A fitted model's guesses (not simulated directly).

ML-r2SCAN+rVV10 with HSE06 band edges run on Pnma BaI2(100) on Pna21 MgSiN2(100) finished: valence band offset Ev(BaI2) − Ev(MgSiN2) = -0.13 eV